| compound | functional | remark | eWF [eV] |
|---|---|---|---|
| crystalline HfTa on an a-HfO2 substrate, with 4.5 interfacial O atoms per nm² | ML-r2SCAN meta-GGA | a learned potential made the glass; this method failed a lab check | 3.6 |
| crystalline Al3W on amorphous ZrO2 with 4.5 O/nm² between them | ML-r2SCAN meta-GGA | a learned potential made the glass; this method failed a lab check | 3.7 |
| AuTc on an a-HfO2 substrate, with 2 interfacial O atoms per nm² | ML-r2SCAN meta-GGA | a learned potential made the glass; this method failed a lab check | 5.0 |
| Zn3In on an a-Al2O3 substrate | ML-r2SCAN meta-GGA | a learned potential made the glass; this method failed a lab check | 3.9 |
| BiMn on amorphous ZrO2 | ML-r2SCAN meta-GGA | a learned potential made the glass; this method failed a lab check | 4.3 |
| MnAl on amorphous ZrO2 | ML-r2SCAN meta-GGA | a learned potential made the glass; this method failed a lab check | 3.7 |
| crystalline Re3WC4 on amorphous ZrO2 | ML-r2SCAN meta-GGA | a learned potential made the glass; this method failed a lab check | 4.3 |
| Ir3Ta on an a-Al2O3 substrate | ML-r2SCAN meta-GGA | a learned potential made the glass; this method failed a lab check | 4.7 |
| crystalline V3Mo on an a-Al2O3 substrate | ML-r2SCAN meta-GGA | a learned potential made the glass; this method failed a lab check | 4.0 |
| Co3Ba on an a-HfSiO4 substrate | ML-r2SCAN meta-GGA | a learned potential made the glass; this method failed a lab check | 3.6 |
| Y3Si on an a-SiO2 substrate | ML-r2SCAN meta-GGA | a learned potential made the glass; this method failed a lab check | 3.2 |
| crystalline W3Ti on an a-HfSiO4 substrate | ML-r2SCAN meta-GGA | a learned potential made the glass; this method failed a lab check | 4.2 |
| AgPb on amorphous ZrO2 | ML-r2SCAN meta-GGA | a learned potential made the glass; this method failed a lab check | 4.1 |
| CoCr on an a-ZrO2 substrate | ML-r2SCAN meta-GGA | a learned potential made the glass; this method failed a lab check | 4.2 |
| Hf3Si on amorphous Al2O3 with 4.5 O/nm² between them | ML-r2SCAN meta-GGA | a learned potential made the glass; this method failed a lab check | 3.7 |